ML-r2SCAN gives Ba₂ZnN (space group P1̄) a density of states at the Fermi energy of 0.41 per eV per atom.
ML-PBEsol predicts that V₂Ru₃Sb (space group P4/mmm) has a density of states at the Fermi energy of 1.0 per eV per atom.